Estimated by a model fitted to DFT

ML-estimated HSE06 predicts that Y substituting for Hf paired with the Cr_i defect at nearest-neighbour distance in monoclinic HfO2 (remark: shallow levels aren't counted) has a depth of the +2/+1 level below the CBM of 3.3 eV.
ML-HSE06 gives Ca on Si's site next to interstitial Co in diamond cubic Si (remark: shallow levels aren't counted) a 0/-1 level below the conduction band minimum of 0.51 eV.